Estimates for ideal, clean interfaces

Calculations on rock-salt PaN(111) deposited on hexagonal PbI$_{2}$(0001) [4H polytype] with ML-predicted r2SCAN+rVV10 (remark: this method failed a lab check: work of separation) yield an ideal work of separation (W$_{sep}$) of 1.06 J/m².